- Tl2InAlTe4 (space group #125), temperature: 300: ML-r2SCAN+rVV10 average lattice thermal conductivity κL at 300 K without isotope scattering (Boltzmann transport equation, r2SCAN) 0.5 W m⁻¹ K⁻¹
- layered perovskite BaLa2In2O7, 300 K: ML-r2SCAN isotope-pure lattice thermal conductivity (LTC) 2.3 W m⁻¹ K⁻¹
- LiLu2CuSe4 (space group P21/c): ML-r2SCAN average lattice thermal conductivity κL at 300 K without isotope scattering (Boltzmann transport equation, r2SCAN) 1.9 W m⁻¹ K⁻¹
- Sr3CF3 (space group R-3), at 300 K: ML-r2SCAN isotope-pure lattice thermal conductivity (LTC) 2.8 W m⁻¹ K⁻¹